InSb/In0.8125Ga0.1875As on In0.0625Ga0.9375As(001) was studied in ML-HSE06 with spin–orbit coupling (remark: this method failed a lab check), where its electron barrier from the first layer into the second equals -0.21 eV.

Within ML-HSE06 with spin–orbit coupling, Si$_{1-x}$Ge$_x$ (x = 0.6875)/Si$_{1-x}$Ge$_x$ (x = 0.625), strained to Si$_{0.75}$Ge$_{0.25}$ (001) (remark: this method failed a lab check) is found to have an electron barrier from the first layer into the second of -0.02 eV.

Within ML-HSE06 with spin–orbit coupling, In$_x$Al$_{1-x}$P (x = 0.375)/Zn$_{0.5625}$Mg$_{0.4375}$S$_{0.1875}$Se$_{0.8125}$, strained to GaAs (001) (remark: this method failed a lab check) is found to have an electron barrier from the first layer into the second of 0.10 eV.

InAs$_{1-x}$Sb$_x$ (x = 0.125)/Al$_{0.25}$Ga$_{0.75}$As$_{0.125}$Sb$_{0.875}$, strained to GaAs$_{0.3125}$Sb$_{0.6875}$ (001) was studied in ML-HSE06 with spin–orbit coupling (remark: this method failed a lab check), where its electron barrier from the first layer into the second equals 1.08 eV.

In$_{0.1875}$Al$_{0.375}$Ga$_{0.4375}$As/InSb, strained to GaAs (110) was studied in ML-HSE06 with spin–orbit coupling (remark: this method failed a lab check), where its electron barrier from the first layer into the second equals -0.61 eV.

Within ML-HSE06 with spin–orbit coupling, AlAs0.125Sb0.875/AlAs on InAs0.875P0.125(001) (remark: this method failed a lab check) is found to have an electron barrier from the first layer into the second of -0.55 eV.

In$_x$Ga$_{1-x}$As (x = 0.5625)/In$_{0.5}$Al$_{0.5}$As$_{0.625}$Sb$_{0.375}$, strained to GaSb (001) was studied in ML-HSE06 with spin–orbit coupling (remark: this method failed a lab check), where its electron barrier from the first layer into the second equals 0.71 eV.

Within ML-HSE06 with spin–orbit coupling, Cd$_x$Mg$_{1-x}$Te (x = 0.5)/Cd$_x$Mg$_{1-x}$Te (x = 0.25), strained to MgTe (001) (remark: this method failed a lab check) is found to have an electron barrier from the first layer into the second of 0.23 eV.

In$_x$Al$_{1-x}$As (x = 0.9375)/GaSb, strained to InP (001) was studied in ML-HSE06 with spin–orbit coupling (remark: this method failed a lab check), where its electron barrier from the first layer into the second equals 0.96 eV.

Zn$_x$Cd$_{1-x}$Te (x = 0.875)/GaP$_{1-x}$Sb$_x$ (x = 0.375), strained to GaAs (110) was studied in ML-HSE06 with spin–orbit coupling (remark: this method failed a lab check), where its electron barrier from the first layer into the second equals -0.06 eV.

In0.0625Al0.9375As/Al0.4375Ga0.5625As0.5Sb0.5 on GaAs(001) was studied in ML-HSE06 with spin–orbit coupling (remark: this method failed a lab check), where its electron barrier from the first layer into the second equals 0.19 eV.

In$_{0.125}$Ga$_{0.875}$As$_{0.125}$Sb$_{0.875}$/CdSe, strained to In$_{0.9375}$Al$_{0.0625}$As (001) was studied in ML-HSE06 with spin–orbit coupling (remark: this method failed a lab check), where its electron barrier from the first layer into the second equals -0.49 eV.

Within ML-HSE06 with spin–orbit coupling, AlAs$_{1-x}$Sb$_x$ (x = 0.875)/Al$_{0.4375}$Ga$_{0.5625}$As$_{0.3125}$Sb$_{0.6875}$, strained to InAs (001) (remark: this method failed a lab check) is found to have an electron barrier from the first layer into the second of -0.28 eV.

Within ML-HSE06 with spin–orbit coupling, CdSe/GaSb, strained to In$_{0.375}$Al$_{0.625}$As (001) (remark: this method failed a lab check) is found to have an electron barrier from the first layer into the second of 0.93 eV.

Within ML-HSE06 with spin–orbit coupling, Al0.6875Ga0.3125As/Al0.875Ga0.125As0.875P0.125 on GaAs(001) (remark: this method failed a lab check) is found to have an electron barrier from the first layer into the second of -0.16 eV.

Si$_{1-x}$Ge$_x$ (x = 0.40625)/Si$_{1-x}$Ge$_x$ (x = 0.03125), strained to Si$_{0.75}$Ge$_{0.25}$ (001) was studied in ML-HSE06 with spin–orbit coupling (remark: this method failed a lab check), where its electron barrier from the first layer into the second equals -0.27 eV.